Estimated by a model fitted to DFT

With estimated HSE06, we obtain for the Fe interstitial paired with the Ti-on-Hf substitution at nearest-neighbour distance in monoclinic HfO2 (space group P21/c) a binding energy at E_F = the host's own trapped hole's level of 0.45 eV.
Calculations on a Ba atom occupying a Ga site paired with In on the Ga site in zinc-blende GaAs with ML-estimated HSE06 yield a binding energy evaluated at the valence band's top of 0.06 eV.
Calculations on Nb migration by the vacancy mechanism in SiC (space group F-43m) (3C, on Si's site, paired with a vacancy of Si, charge -1) with ML-predicted HSE06 yield an energy barrier for diffusion (excluding formation) of 4.73 eV.
Calculations on substitutional Na on the Si site immediately neighbouring the C interstitial in silicon with ML-HSE06 yield a neutral binding energy of 1.79 eV.
Calculations on Be replacing an Al atom next to a Mn_i interstitial in θ-Al2O3 (space group C2/m) with ML-estimated HSE06 yield a pair binding energy (Be_Al(-1) + Mn_i(+1) → Be_Al–Mn_i(0)) of 1.24 eV.
With ML-predicted HSE06, we obtain for Cd at a Zr site paired with Fe at a Hf site in Hf0.5Zr0.5O2 in hafnia's polar orthorhombic form, with Hf and Zr in alternate (001) planes (remark: shallow levels aren't counted) an energy of the -3/-4 transition above the valence band top of 3.63 eV.
Calculations on the Mo_Ga-Re_Ga complex in wurtzite GaN with ML-estimated HSE06 yield a stabilization energy of the pair in Mo_Ga(0) + Re_Ga(0) → Mo_Ga–Re_Ga(0) of 0.7 eV.
With ML-estimated HSE06, we obtain for Pd migration by the interstitial mechanism in InP (space group F-43m) (zinc-blende, charge +1) a kinetic barrier to long-range diffusion of 0.47 eV.